Surrogate-model predictions

* Pm-3n Nb3Au(111) on Pm-3m AuZn(111): ML-predicted r2SCAN+rVV10 work of separation 3.79 J m-2
* L12 CuAu₃(100)/cubic BeSe(110) interface: ML-predicted r2SCAN+rVV10 (remark: this method failed a lab check: work of separation) work of separation 1.05 J m-2